Machine-learning estimates for real and hypothetical materials (not calculations)

AgAuIn₂Se₄ in I4̄, no. 82; ML-r2SCAN+rVV10; F_vib(200 K) -18.9 meV per atom
Ga₂BPtF₉ in Pma2, no. 28; ML-r²SCAN; ρ_calc 4.41 g/cm3
Hf₈MnAl₂ in C2/m, no. 12; ML-r²SCAN; C44 67.2 GPa
C₁₈H₁₀N₂SSe in Pmn2₁, no. 31; ML-r2SCAN+rVV10 shifted to the HSE06 gap; predicted absorption onset relative to the band gap 0.059 eV
YInS₃ in R3̄, no. 148; ML-r2SCAN shifted to the HSE06 gap; linear absorption coefficient (direct transitions, 589 nm) 0.0 per μm
K₆CoSe₄ in P6₃mc, no. 186; ML-r2SCAN+rVV10; predicted slope of Eg versus the natural logarithm of volume -0.42 eV
MgTi5 in P-6m2; ML-r²SCAN; abs. cross section per particle volume (small sphere in water, 700–1350 nm) 3.94 μm²/μm³
K₂CoPuO₆ in I4/mmm, no. 139; ML-r2SCAN+U shifted to the HSE06 gap; refractive index at 589 nm (E ⊥ c) 3.02
Cu2SnSe2Te in Cmc21; ML-r²SCAN; C33 100 GPa
TiPtCu in I4mm, no. 107; ML-r²SCAN; C12 184 GPa
BaTaSn₂Ge₂ in P3̄m1, no. 164; ML-r²SCAN; imaginary part of the dielectric function at 633 nm 19.7
Y₂PtS in P2₁/m, no. 11; ML-r²SCAN; √⟨v_F²⟩ 4.19 ×10⁵ m/s